Rough figures, taken from calculations and perturbed at random

* monoclinic HfO2 (P21/c), Lu on Hf's site next to S on O's site: approximate HSE06 (remark: the host may rearrange around Lu_Hf–S_O(+5); Lu_Hf–S_O(+5) may not be converged; the host may rearrange around S_O(+6); S_O(+6) may not be converged; a level of Lu_Hf–S_O may be missing) complex binding energy ((Lu_Hf–S_O) (q = +5) from Lu_Hf (q = -1) + S_O (q = +6), isolated defects minus complex) 1.66 eV